{"formula": "melt-quenched amorphous Si0.48Ti0.4La0.12O1.411N0.353", "xc": "ML-r2SCAN meta-GGA", "remark": "a learned potential made the glass", "estimated gap with tail states [eV]": 2.3}
{"formula": "Sr5Sc10O12", "sg": "P4/nmm", "case": "(111) surface", "xc": "ML-r2SCAN meta-GGA", "work function [eV]": 2.6}
{"formula": "Ac2MnCuAs2O2", "sg": "P-4m2", "xc": "ML-r2SCAN meta-GGA", "shear modulus [GPa]": 42}
{"formula": "PbInI2Cl", "sg": "Cmcm", "xc": "ML-r²SCAN+rVV10", "formation energy [eV/atom]": -0.8}